## Mg3Zr10Al6Ga12Ge17 (space group P-4m2)
ML-r²SCAN results
interband ε2 (0.75 eV): 39

## Hf4S5 (space group No. 194)
ML-r²SCAN+rVV10 results
elastic constant (C13): 90 GPa

## amorphous Si50Al50 oxide
ML-r²SCAN with HSE06's shift results
remark: a learned potential made the glass; this method failed a lab check
refractive index at 633 nm: 1.55

## YScPd4Mg2 (space group P-6m2)
ML-r²SCAN results
interband ε2 (1.5 eV): 10

## AgGeS2 (space group Pmn21)
ML-r²SCAN results
density: 4.6 g/cm³

## Ba2Au6TiSi (space group Fm-3m)
ML-r²SCAN results
cohesive energy with spin-orbit coupling: 4.1 eV/atom

## Sc4MnV2Ge (space group R3m)
ML-r²SCAN results
largest spin moment within a sphere: 3.3 μB

## Ru2Be17 (space group No. 166)
ML-r²SCAN results
reflectance (450 nm): 46 %